Machine-learning estimates for materials that may not exist

ML-r2SCAN with HSE06 band edges gives silicon at the gallium position in CdGa4As4Se (R3m, No. 160) (at the allowed chemical potentials that minimize its formation energy) (remark: further charges may be stable) a formation energy with Fermi level in mid gap of 0.03 eV. an ML model of the study of a defect (r2SCAN+rVV10, against HSE06's band edges, with one trapped carrier's self-interaction removed) predicts that the selenium interstitial in ordered In0.25Ga0.25Al0.5N (Pmn2_1, No. 31) (remark: further charges may be stable) has a defect's formation energy in mid-gap, under the growth that favours it of 6.75 eV. ML-r2SCAN with HSE06 band edges gives thulium at the potassium position in potassium calcium fluoride KCaF3 (Pnma, No. 62) (at the allowed chemical potentials that minimize its formation energy) (remark: further charges may be stable) a formation energy with Fermi level in mid gap of -2.01 eV. ML-r2SCAN with HSE06 band edges predicts that iron at the nickel position in barium nickel oxide BaNiO2 (Cmcm, No. 63) (at the allowed chemical potentials that minimize its formation energy) (remark: further charges may be stable) has a formation energy with Fermi level in mid gap of 0.83 eV. ML-r2SCAN with HSE06 band edges gives interstitial vanadium in scandium vanadium oxide ScVO4 (Cmcm, No. 63) (at the allowed chemical potentials that minimize its formation energy) (remark: further charges may be stable) a formation energy with Fermi level in mid gap of 0.13 eV. ML-r2SCAN with HSE06 band edges predicts that P on Si's site in FeSi2 (Cmce) (in the growth that favours it most) (remark: further charges may be stable) has a formation energy with Fermi level in mid gap of 0.60 eV. an ML model of the study of a defect (r2SCAN+rVV10, against HSE06's band edges) predicts that aluminum at the germanium position in ordered GeTe0.25S0.75 (P-1, No. 2) (remark: further charges may be stable) has a defect's formation energy in mid-gap, under the growth that favours it of 1.56 eV. ML-r2SCAN+rVV10 with HSE06 band edges predicts that antimony at the tellurium position in barium telluride BaTe3 (P-42_1m, No. 113) (at the allowed chemical potentials that minimize its formation energy) (remark: further charges may be stable) has a formation energy with Fermi level in mid gap of 0.72 eV.